Surrogate-model predictions

We ran ML-r2SCAN+rVV10 on CdF2(110) (Fm-3m) grown on Ca3WO6(001) (P21/c) and found that its W_sep is 1.53 J/m^2.
We ran ML-r2SCAN+rVV10 on GaAs(110) (F-43m) grown on Ba2CaWO6(112) (I4/m) and found that its W_sep is 0.95 J/m^2.
We ran ML-r2SCAN+rVV10 on Ta2C(0001) (P-3m1) grown on CoGe2(110) (Cmce) and found that its W_sep is 4.83 J/m^2.
We ran ML-r2SCAN+rVV10 on Pt2Si(112) (I4/mmm) grown on CuInS2(101) (I-42d) (remark: this method failed a lab check: work of separation) and found that its W_sep is 1.33 J/m^2.